compound & symmetry & system & method & remark & result \\
\hline
Ge$_{0.46875}$Si$_{0.53125}$/AlP$_{0.4375}$As$_{0.5625}$ (substrate: GaAs(001)) & - & - & ML-HSE06 + spin-orbit coupling & this method failed a lab check & E$_{c}$(AlAs$_{0.5625}$P$_{0.4375}$) - E$_{c}$(Si$_{0.53125}$Ge$_{0.46875}$) 0.04 eV \\
N-terminated Ti$_{3}$AlN (001) with a Na (110) overlayer & - & - & ML-r2SCAN+rVV10 & this method failed a lab check & work of interfacial separation per unit area 0.98 J/m2 \\
Sr$_{2}$Al$_{3}$ & Cmcm, orthorhombic & - & ML-r2SCAN & - & G-modulus 23.7 GPa \\
monoclinic Ni$_{5}$Ge$_{3}$ (001)/monoclinic CaTiSiO$_{5}$ (100) interface & - & - & ML-r2SCAN+rVV10 & this method failed a lab check & interface separation energy 1.02 J/m2 \\
CoSc2O4 & C2/m & (100) surface & ML-r2SCAN & - & ionisation energy 4.81 eV \\
Fr$_{2}$RbZrOF$_{5}$ & I4mm, tetragonal & - & ML-r2SCAN & - & estimated electronic band gap 5.21 eV \\
amorphous Mg90Y10 oxide & - & - & ML-r2SCAN+rVV10 & a learned potential made the glass & energy of formation -2.93 eV/atom \\
amorphous Si49B42Zr9 oxide & - & - & ML-r2SCAN with HSE06's shift & a learned potential made the glass; this method failed a lab check & estimated Tauc gap 6.30 eV \\
C$_{9}$H$_{9}$N$_{3}$O$_{5}$ & P2$_{1}$/c, monoclinic & (111) facet, from the bulk band edges & ML-HSE06 & - & ionisation energy 6.64 eV \\
ScIn$_{2}$Te$_{4}$ & R$\bar{3}$m, rhombohedral & - & ML-r2SCAN+rVV10 & - & Drude plasma energy ħΩ_p 2.21 eV \\
glassy Ge$_{9}$S$_{13}$Te$_{68}$U$_{10}$ & - & - & ML-r2SCAN with HSE06's shift & a learned potential made the glass; this method failed a lab check & estimated Tauc gap 0.71 eV \\
GaSb$_{0.9375}$As$_{0.0625}$/In$_{0.1875}$Al$_{0.8125}$As$_{0.8125}$Sb$_{0.1875}$ (substrate: InP(001)) & - & - & ML-HSE06 + spin-orbit coupling & this method failed a lab check & E$_{c}$(In$_{0.1875}$Al$_{0.8125}$As$_{0.8125}$Sb$_{0.1875}$) - E$_{c}$(GaAs$_{0.0625}$Sb$_{0.9375}$) -0.01 eV \\
Cu$_{3}$In$_{2}$AlSe$_{6}$ & C2, monoclinic & - & ML-r2SCAN & - & hole effective mass 0.85 m_e \\
AlSbO$_{3}$ & P2$_{1}$2$_{1}$2$_{1}$, orthorhombic & temperature: 300 & ML-r2SCAN & - & directionally averaged lattice thermal conductivity κ$_{l}$ at 300 K for a monoisotopic composition (Peierls–Boltzmann equation, r2SCAN) 2.42 W/mK \\
Pt$_{3}$Si/diamond (001) interface & - & - & ML-r2SCAN & - & interface energy 3.83 J/m2 \\
TiN/4H-SiC (0001) interface & - & - & ML-r2SCAN & - & interface energy 1.05 J/m2 \\